Learned estimates of DFT results for materials that may not exist (not first-principles results).

amorphous As81Ti19 oxynitride with 12% N by an ML model of a learned potential => density 3.89 g/cm³
CrIn2GeO4 [I-42m] by ML-r²SCAN => hole mass 2.29 m_e
amorphous Sb20Ge10Te70 by ML-r²SCAN+rVV10 (remark: a learned potential made the glass) => formation energy 0.04 eV/atom
foordite SnNb2O6, Al_Sn by ML-DD-RSH-CAM (remark: further charges may be stable) => transition level above valence band (0/-1) 2.61 eV